Estimates for ideal, clean interfaces

With ML-predicted r2SCAN+rVV10, we obtain for Al(001) deposited on TaN-terminated TaN(0001) (ε-TaN structure) (remark: this method has passed no lab check, and failed one on pairs that react) a work of separation of 2.3 J/m².
Calculations on the BaWO₄(112) (I4₁/a)/SnO(001) (P4/nmm) interface with ML-predicted r2SCAN+rVV10 yield a work of separation of 0.36 J/m².
With ML-predicted r2SCAN+rVV10, we obtain for the TaGe₂(0001) (P6₂22)/TiN(100) (Fm3̄m) interface a work of separation of 1.86 J/m².
Calculations on Cmc21 SrBi2Ta2O9(110) on P63/mmc MoS2(0001) with ML-predicted r2SCAN+rVV10 yield a work of separation of 0.35 J/m².
With ML-predicted r2SCAN+rVV10, we obtain for P21/m In6S7(101) on Pm-3m SrTiO3(110) a work of separation of 0.61 J/m².
Calculations on the ZrRh₃(111) (Pm3̄m)/Pt₂Te₃(0001) (R3̄m) interface with ML-predicted r2SCAN+rVV10 yield a work of separation of 2.01 J/m².
With ML-predicted r2SCAN+rVV10, we obtain for the La(111) (Fm3̄m)/NaF(100) (Fm3̄m) interface (remark: this method failed a lab check: work of separation) a work of separation of 0.53 J/m².
Calculations on P-6m2 LiPd(10-11) on P42/mnm TaO2(100) with ML-predicted r2SCAN+rVV10 yield a work of separation of 2.02 J/m².